None of the values below was calculated or measured; each is a machine-learned estimate of what the named method would yield. Some random noise has been added.

The surrogate r2SCAN relaxed film-substrate work of separation for Sn(100)/PtSi(111) (MnP structure) with 1.1e15 atoms/cm² of Cl between film and substrate (remark: not checked against measurements) is about 0.08 J/m².
Q: What is the surrogate HSE06 neutral binding energy (referenced to the two isolated neutral defects, positive if pairing is favoured) for substitutional W and the Au interstitial on neighbouring sites in diamond? A: 0.89 eV.
For CuAu(101)/cuprite-type Cu2O(111) with Zr impurities at 1.3e15 cm⁻² between film and substrate (remark: this method failed a lab check: a work of adhesion's change between two substrates), the work of separation (relaxed separated slabs minus the joined interface, per unit area, with the impurity on its preferred side) at the surrogate r2SCAN+rVV10 level of theory is 3.3 J/m².
For TiAl(101) on TaN-ended Ta2N(11-21) (ε-Fe2N structure) with a sheet density of 1.1e15 O atoms per cm² between them (remark: this method has passed no lab check, and failed one on pairs that react), the surrogate r2SCAN+rVV10 work of separation after relaxation is 2.1 J/m2.
At the surrogate HSE06 level, the neutral complex binding energy for Be occupying one Ge site with an extra Ru atom between lattice sites as its nearest neighbour in Ge (Fd-3m) is 1.8 eV.
In this work, the pair binding strength (energy by which the neutral pair lies below its separate neutral constituents) for one Ta atom in an interstitial position next to the As_Te substitutional defect in zinc-blende CdTe at the surrogate HSE06 level is 2.3 eV.
The complex binding energy (sum of the two neutral formation energies minus that of the neutral pair) that surrogate HSE06 assigns to the Hf_Ge substitutional defect next to substitutional Be on the Ge site in SiGe, ordered as zinc blende (the real alloy is random) is 0.2 eV.
The table lists the surrogate r2SCAN best-site segregation energy for C at an interstitial site sitting between the Pb (fcc) film and the Si(111) surface (remark: an idealized interface) as about -0.9 eV.
For a film of Cr(110) on Zr-ended SrZrO3(101) (orthorhombic perovskite structure) with 1.0e15 Cr atoms per square centimetre at the interface (remark: this method failed a lab check: a work of adhesion's change between two substrates), the surrogate r2SCAN+rVV10 relaxed separation work is about 2.2 J/m2.
Question: For the complex formed when a single Pd interstitial joins a vacancy whose nearest neighbours include four Mg in silicon, what is the incremental binding energy (separate cluster and interstitial minus the combined complex, all neutral) in surrogate HSE06? Answer: 2.89 eV.
The table lists the surrogate HSE06 binding energy (energy released when two neutral defects form a neutral pair) for H substituting for Ge directly beside C at a site normally held by Ge in Ge as 0.01 eV.
When one B atom in an interstitial position at the interface that SiGe(001) forms with IrO2 (remark: an idealized interface) is treated with surrogate r2SCAN, the dopant segregation energy (positive if the dopant prefers the semiconductor interior to every interface site) is -5.6 eV.
Surrogate HSE06 predicts the binding energy (neutral pair relative to its separate neutral parts, positive if bound) for a pair of adjacent defects in litharge-type SnO comprising Cu at an interstitial site and a single C atom replacing O to be about 1.0 eV.
